Surrogate-model predictions

crystal  method  work of separation [J/m²]
Cmcm HfSi2(010) on Fd-3m YIr2(100)  ML-r²SCAN+rVV10  4.83
P-62m TaN(11-20) on Fm-3m ScSb(100)  ML-r²SCAN+rVV10  1.26
ZnCr2O4(100)/BaHCl(101) interface  ML-r²SCAN+rVV10  1.38
MgPd(100)/FeB(110) interface  ML-r²SCAN+rVV10  2.99